Ti$_2$AlC (0001) on top of WSe$_2$ (0001) by ML-r²SCAN+rVV10 with HSE06 band edges (remark: this method failed a lab check) => n-type barrier height 0.6 eV
orthorhombic Sr$_3$O(BO$_3$)Cl (Pbcm) by ML-r²SCAN+rVV10 (remark: without LO-TO splitting) => highest Γ-point phonon frequency 1237 cm^-1